glassy Sr$_{0.62}$Si$_{0.38}$O$_{0.94}$N$_{0.3}$
functional: ML-r²SCAN
remark: a learned potential made the glass
formation energy E$_{f}$: -2.64 eV atom⁻¹

amorphous Pt64Zr18Fe18 oxide
functional: ML-r2SCAN+rVV10
remark: a learned potential made the glass
density: 7.17 g/cm^3

In$_{0.75}$Ga$_{0.25}$As$_{0.5625}$P$_{0.4375}$/InAlSb (In content 6.25%) heterojunction grown on InAs(001)
functional: ML-HSE06+SOC
remark: this method failed a lab check
band offset VBM(In$_{0.75}$Ga$_{0.25}$As$_{0.5625}$P$_{0.4375}$) − VBM(In$_{0.0625}$Al$_{0.9375}$Sb): -0.30 eV

ScTa$_{3}$N$_{4}$ (Pm-3m, #221), (210) surface plane
functional: ML-r²SCAN
vacuum work function: 3.33 eV

β-Al1.25In0.5Ga0.25O3/β-Al0.75Ga1.25O3 on β-Al0.75In0.25GaO3(001)
functional: an ML model of a dielectric-dependent hybrid+SOC
remark: this method failed a lab check
band offset CBM(β-Al$_{0.75}$Ga$_{1.25}$O$_{3}$) − CBM(β-Al$_{1.25}$In$_{0.5}$Ga$_{0.25}$O$_{3}$): 0.18 eV

Zr3RuOs2Be3 (Pmma), (211) surface
functional: ML-r²SCAN
vacuum work function: 4.06 eV

amorphous Fe50W27P14Sc9
functional: ML-r²SCAN
remark: a learned potential made the glass
density: 10.26 g/cm^3

amorphous SiO2/HfO2 with an oxide layer of B, at 3.6×10¹⁴ cations/cm²
functional: ML-r²SCAN
remark: a learned potential made the glass; this method failed a lab check; the HfO2 is largely crystalline
ΔV$_{T}$: -0.140 V

MgY$_{2}$Ge$_{3}$O$_{10}$ (P-1, #2), point defect O$_{\mathrm{i}}$
functional: ML-r2SCAN with HSE06 band edges
remark: further charges may be stable
(0/-) level relative to the valence band maximum: 2.71 eV

CsLi$_{6}$BiO$_{6}$ (R-3m, #166)
functional: ML-r2SCAN+U and HSE06
total (electronic + ionic) dielectric constant: 9.6

Tl2Ti2O5 (C2/m), (131) surface
functional: ML-r2SCAN+rVV10
E$_{vac}$ − E$_{VBM}$: 5.75 eV

SiSe$_{2}$(110) [Ibam]/MoTe$_{2}$(0001) [P6$_{3}$/mmc]
functional: ML-r2SCAN+rVV10
remark: this method failed a lab check
ideal work of separation: 0.19 J m-2

Np$_{4}$BPt$_{3}$ (R-3m, #166)
functional: ML-GGA-PBEsol
electrical resistivity at 300 K: 130 μΩ·cm

Zn4Hg4MoP15 (P4mm)
functional: ML-r²SCAN
shear modulus: 32.1 GPa

RbAg$_{2}$I$_{3}$ (Cmcm, #63)
functional: ML-r2SCAN+rVV10
remark: without LO-TO splitting
highest Γ-point phonon frequency: 143 cm⁻¹

IrSn$_{2}$ contact on InAlP$_{2}$(001)
functional: ML-r²SCAN
interface energy: 0.93 J m-2

potassium metatitanate (K$_{2}$TiO$_{3}$) (Cmcm, #63), point defect Ba$_{\mathrm{K}}$, in the growth that favours it most
functional: ML-r2SCAN with HSE06 band edges
remark: further charges may be stable
midgap formation energy: -1.03 eV

YZr$_{2}$Rh$_{2}$ (I4/mmm, #139)
functional: ML-r²SCAN
B$_{0}$: 121 GPa

NbSeBr$_{3}$ (P2/c, #13), point defect H$_{\mathrm{i}}$
functional: ML-r2SCAN+rVV10 with HSE06 band edges
remark: further charges may be stable
(0/-) level relative to the valence band maximum: 1.11 eV

NaInPaCl$_{6}$ (P-31c, #163)
functional: ML-r2SCAN+rVV10
conduction-band effective mass: 33 m_0

glassy Hf$_{0.52}$P$_{0.45}$Si$_{0.03}$O$_{0.89}$N$_{0.89}$
functional: ML-r2SCAN+rVV10
remark: a learned potential made the glass
density: 6.61 g/cm^3

ZnGa$_{2}$O$_{4}$(110) [Fd-3m] on top of ZnGeO$_{3}$(0001) [R-3]
functional: ML-r2SCAN+rVV10 with HSE06 band edges
band offset VBM(ZnGa$_{2}$O$_{4}$) − VBM(ZnGeO$_{3}$): -0.23 eV

PdMoO$_{3}$F$_{2}$ (P2$_{1}$/m, #11), at 300 K
functional: ML-r²SCAN
lattice contribution to thermal conductivity in the isotopically pure limit: 4.2 W/mK

LaIr$_{2}$SnSi (I4mm, #107)
functional: ML-r²SCAN
B$_{0}$: 136 GPa